Machine-learning estimates, not calculations

formula, theory, remark, work of separation (WoS) [J m-2]
R-3m B13C2(0001) on C2/c Nb2O5(100), ML-r²SCAN+rVV10, this method failed a lab check: work of separation, 3.01